Machine-learning estimates, not calculations

Formula, Symmetry, System, Functional, Migration barrier [eV]
ZrO2, P42/nmc, "Sc_Zr–V_Zr pair [-5], tetragonal", ML-estimated r2SCAN, 2.95